Predictions of a model fitted to DFT for possibly hypothetical materials

When CdMgTe2 (P42/nmc, no. 137) is calculated with ML-HSEsol, the εs is 8.
We ran ML-r2SCAN+rVV10 on a two-layer ScSe3 slab (remark: this method failed a lab check) and found that its separation work is 0.38 J/m².